Approximate values from a learned model for real and hypothetical materials (not calculations):

| Compound | Symmetry | Case | Method | Result |
|---|---|---|---|---|
| cubic V₃Sn₂N | No. 213 | - | ML-r2SCAN | vibrational free energy at 200 K 25.6 meV atom⁻¹ |
| monoclinic FeNbO₄ | No. 14 | - | ML-r2SCAN+U | vibrational free energy at 200 K 58.0 meV atom⁻¹ |
| Mg6Nb2Ir3Pt5 | Cmmm | - | ML-r2SCAN | imaginary part of the interband dielectric function at 1.5 eV 29.7 |
| tetragonal Rb₂MgH₄ | No. 139 | at 300 K | ML-r2SCAN | κ_ph with boundary scattering for 100 nm grains 3.54 W/(m·K) |